Surrogate-model predictions

crystal, symmetry, case, method, remark, result
gallium nitride, -, (Te(N)–As(N)) defect complex, estimated HSE06, shallow levels aren't counted, (+/2+) charge transition level above the VBM 0.54 eV
indium phosphide, -, (P(In)–Ga(In)) defect complex, ML-estimated HSE06, shallow levels aren't counted, (0/+) charge transition level above the VBM 1.04 eV
silicon, -, (Sb(Si)–I(Si)) defect complex, ML-HSE06, shallow levels aren't counted, (0/+) charge transition level above the VBM 0.87 eV
hafnium oxide, "Pca2_1, #29", (Co(i)–Al(Hf)) defect complex, ML-HSE06, shallow levels aren't counted, (+/2+) charge transition level above the VBM 1.95 eV
2H-MoS2, P63/mmc, Zr on Mo's site next to a vacancy of Mo, ML-estimated HSE06, shallow levels aren't counted, (3−/2−) charge transition level above the VBM 0.98 eV
germanium, -, (Li(i)–As(Ge)) defect complex, ML-predicted HSE06, shallow levels aren't counted, (0/2+) charge transition level above the VBM 0.56 eV
carbon, "Fd-3m, #227", (C(i)–Ag(C)) defect complex, ML-predicted HSE06, shallow levels aren't counted, (2−/−) charge transition level above the VBM 4.11 eV
ordered Hf0.5Zr0.5O2, "Pc, #7", "(Na(Hf)–Cu(Zr)) defect complex, ordered arrangement of the alloy atoms", ML-predicted HSE06, shallow levels aren't counted, (5−/4−) charge transition level above the VBM 2.43 eV
rutile titanium dioxide, "P4_2/mnm, #136", (Cu(i)–Br(O)) defect complex, estimated HSE06, shallow levels aren't counted, (5+/6+) charge transition level above the VBM 0.26 eV
cubic boron arsenide, -, (Ta(B)–In(B)) defect complex, ML-estimated HSE06, shallow levels aren't counted, (+/2+) charge transition level above the VBM 0.66 eV
gallium phosphide, -, (V(Ga)–Re(Ga)) defect complex, surrogate HSE06, shallow levels aren't counted, (0/+) charge transition level above the VBM 0.26 eV
quartz-type germanium dioxide, -, (Cu(i)–In(Ge)) defect complex, ML-HSE06, shallow levels aren't counted, (2−/0) charge transition level above the VBM 5.19 eV